Estimated by a model fitted to DFT

| Compound | Functional | Separation work [J/m2] |
|---|---|---|
| R-3m B(11-20) on I41/a CaZnF4(001) | ML-predicted r2SCAN+rVV10 | 1.5 |